At the ML-r2SCAN+rVV10 level, fluorite-type HgF2(111) with a C-type Pr2O3(110) overlayer (remark: this method failed a lab check) shows a work of separation of 1.5 J/m².
At the ML-r2SCAN+rVV10 level, P63/mmc Ru(0001) on F-43m ScPdSb(100), fit 3 (remark: this method failed a lab check) shows a work of separation of 2.9 J/m².
At the ML-r2SCAN+rVV10 level, orthorhombic Ti9Se2(010) with a monoclinic Nb2O5(100) overlayer (remark: this method failed a lab check) shows a work of separation of 2.7 J/m².
According to ML-r2SCAN+rVV10, trigonal Ti2O(0001) with a cubic CoSi(111) overlayer, lattice match 2 (remark: this method failed a lab check) has a work of separation of 5.1 J/m².